Estimates, from a fitted model

Table. ML-estimated Debye temperature [K].
Rh$_2$Mn$_4$Si: 396
SrAuGa: 197
ErAsS: 317
AlCo$_2$CTa$_4$Ge$_2$: 366
ErIrSe$_6$Sr$_2$: 200
Bi$_3$Cr$_4$: 216
Sn$_2$Rh$_3$Ta$_2$: 261
ordered TbCa$_{0.5}$Ba$_{1.5}$SbO$_6$: 452